Read every value below as a machine-learned estimate of what the stated method would give, not as a calculation or measurement. Some random noise has been added.

Entry for a Cl interstitial defect paired with a N interstitial defect in diamond-cubic Ge: estimated HSE06 association energy (neutral defects, > 0 is attractive) = 1.0 eV.
In the case of the SbCV complex in diamond cubic Si, the total binding energy (energy released on assembling the neutral cluster from isolated neutral defects) from estimated HSE06 is 1.8 eV.
For diamond-cubic Ge (Fd-3m, #227) containing the Cr_i defect attached to the P3V complex, estimated HSE06 gives the neutral-interstitial binding energy as 3.61 eV.
At the estimated HSE06 level, the vacancy-dopant cluster binding energy (amount by which the neutral cluster lies below all its isolated neutral parts) for a vacancy whose nearest neighbours include two Se and two B in germanium is 4.8 eV.
The estimated HSE06 data give the binding energy E$_b$ (positive if bound) for neutral defects for the Ge$_\text{Si}$-Ni$_\text{i}$ associate in diamond cubic silicon as -0.4 eV.
Estimated HSE06 | one Al atom in an interstitial position added to the dopant-decorated vacancy Al4V in diamond-cubic Ge (Fd-3m) (remark: all defects neutral) | incremental interstitial binding energy | 2.79 eV
Evaluating the E_bind (neutral pair from neutral constituents, > 0 is attractive) for the (Ag_i + Ti_i) complex in diamond cubic silicon with estimated HSE06 gives 0.78 eV.
Estimated HSE06 puts the total neutral-cluster binding energy for a single Ge3NV defect in silicon-I at 3.6 eV.
